Surrogate-model predictions

R32 Ni3Se2(10-11) on Pm-3m Ti3AlC(100); ML-estimated r2SCAN+rVV10; ideal work of separation 3.13 J m-2
trigonal TiSe2 (0001) deposited on cubic ZrRh3 (110); ML-estimated r2SCAN+rVV10; ideal work of separation 1.94 J m-2
W (100) (Im-3m) deposited on hexagonal TaS2 (0001); ML-estimated r2SCAN+rVV10; ideal work of separation 2.9 J m-2
hexagonal CoSn (0001) deposited on hexagonal MgMoN2 (10-10); ML-estimated r2SCAN+rVV10 (remark: this method failed a lab check: work of separation); ideal work of separation 1.96 J m-2
orthorhombic Sr2PdO3 (001) deposited on tetragonal Ga2Te5 (121); ML-estimated r2SCAN+rVV10; ideal work of separation 0.63 J m-2
cubic MgPd (100) deposited on rhombohedral Ca2PI (10-14); ML-estimated r2SCAN+rVV10 (remark: this method failed a lab check: work of separation); ideal work of separation 1.61 J m-2
cubic Ta (110) deposited on orthorhombic LaScO3 (100); ML-estimated r2SCAN+rVV10 (remark: this method failed a lab check: work of separation); ideal work of separation 2.12 J m-2
Cmc21 Bi2GeO5(100) on Fd-3m Si(110); ML-estimated r2SCAN+rVV10; ideal work of separation 2.24 J m-2
Pm-3m TmAu(110) on Fdd2 Sr3As4(010); ML-estimated r2SCAN+rVV10 (remark: this method failed a lab check: work of separation); ideal work of separation 1.41 J m-2
tetragonal Ba2ZrO4 (001) deposited on cubic AlSb (100); ML-estimated r2SCAN+rVV10; ideal work of separation 1.44 J m-2
P4/mmm Ba2Nb5O9(001) on Pm-3m PrMg(100); ML-estimated r2SCAN+rVV10; ideal work of separation 1.99 J m-2
Fm-3m HgPo(100) on P6/mmm VB2(10-12); ML-estimated r2SCAN+rVV10; ideal work of separation 2.2 J m-2